Estimates, from a fitted model

For each compound: ML-estimated lattice thermal conductivity κ_L [W/(m K)]; ML-estimated Young's modulus [GPa]
MgSb2Si: 8.3, 57
TiRh2S: 3.69, 170
RuAl3: 4.46, 200
Nd9MnTi3As16: 1.81, 110
CrGeS3: 6.2, 62
Co0.96Rh0.04SbTa0.81: 2.83, 190
GeSbTe3: 0.75, 39
Ta2PtO7: 13.5, 230
cubic Yb0.9306Ta0.0094Fe4Sn12.07 (Im-3, No. 204): 1.48, 110
NbSiRu2: 9.0, 320
Tl0.06Ag0.94InTe2: 0.90, 38
Tl2S3: 0.83, 26
Sr3CeMn6P7: 3.67, 100
tetragonal AgGa0.8Al0.2Se2 (I-42d, No. 122): 0.60, 49
OsSe2Te: 5.1, 72